Output of a DFT surrogate (not calculations):

ML-r²SCAN+rVV10 gives amorphous SiO<sub>2</sub>-Y<sub>2</sub>O<sub>3</sub>-Al<sub>2</sub>O<sub>3</sub> (molar ratio 62.1:30.3:7.6) (remark: a learned potential made the glass) a formation energy of -3.41 eV atom⁻¹.
ML-r²SCAN+rVV10 with HSE06 band edges gives ZrSe<sub>2</sub> monolayer in contact with Nb(110) (remark: this method failed a lab check) a Φ<sub>Bn</sub> of 0.35 eV.
ML-DFT-r2SCAN predicts that C<sub>16</sub>H<sub>10</sub> in P2<sub>1</sub>/c has a high-frequency relative permittivity of 3.52.
ML-HSE06+SOC predicts that In<sub>0.5</sub>Al<sub>0.3125</sub>Ga<sub>0.1875</sub>As/AlAs, (001) orientation, at the in-plane lattice constant of Al<sub>0.8125</sub>Ga<sub>0.1875</sub>Sb (remark: this method failed a lab check) has a conduction band offset (second layer relative to the first layer) of 0.39 eV.
ML-r²SCAN with HSE06 band edges predicts that a tellurium vacancy in Sn<sub>3</sub>ZnTe<sub>4</sub> in P-43m (remark: further charges may be stable) has a (0/-1) charge transition level above the VBM of 0.25 eV.
ML-r²SCAN+rVV10 predicts that BaInSiSe4 in I-4 has an average electron effective mass of 1.12 m_0.
an ML model of a dielectric-dependent hybrid+SOC gives PbTi<sub>0.75</sub>Hf<sub>0.25</sub>O<sub>3</sub>/CaTiO<sub>3</sub>, (001) orientation, at the in-plane lattice constant of YScO<sub>3</sub> (remark: this method failed a lab check) a conduction band offset (second layer relative to the first layer) of 0.31 eV.
ML-r²SCAN+rVV10 gives P-3m1 Ag2F(10-10) on P63/mmc MoSe2(0001), fit 2 (remark: this method failed a lab check) an ideal work of separation (W<sub>sep</sub>) of 0.59 J m⁻².
ML-r²SCAN+rVV10 gives amorphous SnO<sub>2</sub>-GeO<sub>2</sub>-Ga<sub>2</sub>O<sub>3</sub> (molar ratio 46.7:42.2:11.1) (remark: a learned potential made the glass) a formation energy of -1.75 eV atom⁻¹.
ML-DFT-r2SCAN predicts that Cs<sub>4</sub>TeSeO<sub>6</sub> in I4/m has a bulk modulus B of 23.1 GPa.
ML-DFT-r2SCAN predicts that amorphous P<sub>71</sub>H<sub>29</sub> (ρ = 2.146 g/cm³) (remark: a learned potential made the glass) has a static dielectric constant of 11.9.
ML-DFT-r2SCAN gives amorphous Ta<sub>2</sub>O<sub>5</sub>-HfO<sub>2</sub> (molar ratio 49.3:50.7) (remark: a learned potential made the glass) a static dielectric constant of 18.3.
ML-r²SCAN+rVV10 predicts that the Ni<sub>2</sub>Si(001)/La<sub>2</sub>O<sub>2</sub>S(0001) interface, coincidence cell 2 (remark: this method failed a lab check) has an ideal work of separation (W<sub>sep</sub>) of 1.58 J m⁻².
ML-r²SCAN+rVV10 with HSE06 band edges predicts that a Ta(110)/LaYO<sub>3</sub>(110) Schottky contact (remark: this method failed a lab check) has a Φ<sub>Bn</sub> of 2.20 eV.
ML-DFT-r2SCAN predicts that SmRbGeSe<sub>4</sub> in P2<sub>1</sub>2<sub>1</sub>2<sub>1</sub> has a high-frequency relative permittivity of 5.28.
ML-DFT-r2SCAN predicts that the (110) surface of Ca6SbAs3 in Ia-3 has an E<sub>vac</sub> − E<sub>VBM</sub> of 3.56 eV.
ML-r²SCAN+rVV10 predicts that the Ta<sub>2</sub>Si(101)/CuGaSe<sub>2</sub>(110) interface (remark: this method failed a lab check) has an ideal work of separation (W<sub>sep</sub>) of 2.18 J m⁻².
ML-r²SCAN+U and PBEsol+U gives SrNi<sub>2</sub>AlP<sub>3</sub>O<sub>12</sub> in P2<sub>1</sub>/c a static dielectric constant of 8.1.
ML-DFT-r2SCAN gives Na<sub>3</sub>B<sub>6</sub>O<sub>10</sub>Cl in Pc a static dielectric constant of 5.75.
ML-DFT-r2SCAN gives CoSc2CrN4 in C2/m a formation energy of -1.22 eV atom⁻¹.
ML-DFT-r2SCAN predicts that Hf2VAs2 in P4/mbm has a modulus of rigidity of 82 GPa.
ML-DFT-r2SCAN gives Mg<sub>4</sub>As<sub>2</sub>O in I4/mmm an estimated bandgap of 1.73 eV.
ML-DFT-r2SCAN gives Dy2NiSn6 in Fm-3m a modulus of rigidity of 22.7 GPa.
ML-DFT-r2SCAN gives the (112) surface plane of Hf<sub>5</sub>Ga<sub>4</sub>O<sub>16</sub> in C2/m (from the bulk band edges) an E<sub>vac</sub> − E<sub>VBM</sub> of 7.36 eV.